{"compound": "Sr6Zr2TiZn18Ga3", "space_group": "I4/mmm", "method": "ML-r2SCAN", "plasma frequency [eV]": 2.51}
{"compound": "ordered Hg0.5Cd1.5V2O7", "space_group": "#12", "method": "ML-HSE06", "estimated band gap [eV]": 3.90}
{"compound": "C5H10In2N4S2", "space_group": "#13", "method": "ML-r2SCAN+rVV10", "hole mass [m_e]": 3.8}
{"compound": "Sc7Fe14B13Ir7C", "space_group": "#63", "system": "(112) facet", "method": "ML-r2SCAN", "adsorption energy of CO by r2SCAN [eV]": -2.47}